Estimated by a model fitted to DFT

Within estimated r2SCAN+rVV10, the CdSnP2(110)/PrSF(001) interface is found to have a work per unit area to separate the interface into two free surfaces of 0.62 J/m^2.
Within estimated r2SCAN+rVV10, the NbP(001)/Sc2C(0001) interface is found to have a work per unit area to separate the interface into two free surfaces of 2.92 J/m^2.
the PtSn2(110)/AlB2-type YSi2(10-11) interface was studied in estimated r2SCAN+rVV10, where its work per unit area to separate the interface into two free surfaces equals 1.35 J/m^2.
the Pd2B(010)/CrO2(100) interface was studied in estimated r2SCAN+rVV10, where its work per unit area to separate the interface into two free surfaces equals 1.49 J/m^2.
the ErSb(100)/Au(100) interface was studied in estimated r2SCAN+rVV10, where its work per unit area to separate the interface into two free surfaces equals 1.81 J/m^2.
Within estimated r2SCAN+rVV10, Cu(111) deposited on baddeleyite-type ZrO2(111) (remark: this method failed a lab check: a work of adhesion's change between two substrates) is found to have a reversible work per unit area to separate the interface into two free surfaces of 0.99 J/m^2.
the CoAsS(100)/TiO2(112) (I4_1/amd) interface was studied in estimated r2SCAN+rVV10, where its work per unit area to separate the interface into two free surfaces equals 1.46 J/m^2.
Within estimated r2SCAN+rVV10, the NiGe(101)/CaTiO3(100) interface (remark: this method failed a lab check: work of separation) is found to have a work per unit area to separate the interface into two free surfaces of 1.11 J/m^2.